Surrogate-model predictions

Formula	Symmetry	System	Method	Remark	Result
zinc-blende GaAs	F-43m	first-neighbour pair formed by substitutional As on the Ga site and the Y-on-Ga substitution	ML-HSE06	shallow levels aren't counted	transition level below conduction band (+2/+1) 0.87 eV
wurtzite GaN	-	1NN complex of the Br-on-N substitution with C substituting for N	ML-predicted HSE06	shallow levels aren't counted	charge transition level (+2/+1) below the conduction band minimum 3.11 eV
InGaZnO4	P2/m	Ti replacing a Zn atom paired with a Ga vacancy, an ordered alloy	ML-HSE06	shallow levels aren't counted	+2/0 level below the conduction band minimum 2.07 eV